Machine-learning estimates, not calculations

## Pnma Ru2Si(001) on P6/mmm VB2(10-12)
estimated r2SCAN+rVV10 results
work of separation per unit area: 4.6 J/m2